Throughout this document, values are a machine-learned model's estimates of what the named functional would produce, not calculations or measurements. Some random noise has been added.

Using ML-r2SCAN, we find that the work of separation after relaxation for MgO(001) coated with Ni(001), with O impurities at 7.6e14 cm⁻² at the boundary (remark: not checked against measurements) is 0.49 J/m^2.
ML-HSE06 puts the neutral-interstitial binding energy for a monovacancy with four Sb substituted in its first shell in Si (silicon) after capturing an extra Pd atom between lattice sites at 0.8 eV.
In ML-r2SCAN, the segregation energy (minimum dopant energy over interface sites minus its energy within the semiconductor) associated with a single Ag interstitial at the junction of Y and Si(111) (remark: an idealized interface) is -3.1 eV.
Entry for a substitutional Be atom located at the Si(110)/W boundary (remark: an idealized interface): ML-r2SCAN segregation energy (final minus initial energy as the dopant leaves the semiconductor interior for the best interface site) = -1.9 eV.
What does ML-r2SCAN give for the separation energy per unit area (after relaxation, impurity kept on the side that minimizes the energy) of Ga(010) in contact with polar orthorhombic hafnia-structured ZrO2(110) across an interface containing S at 0.33 monolayer coverage (remark: not checked against measurements)? about 0.88 J/m^2.
Modelling the NiAl(110)-on-rock salt-structured TaN(110) interface carrying Cl at a dose of 1.1e15 cm^-2 (remark: not checked against measurements) with ML-r2SCAN, one finds that the interfacial work of separation (both surfaces relaxed, impurity retained by the one that binds it more strongly) is about 1.3 J/m^2.
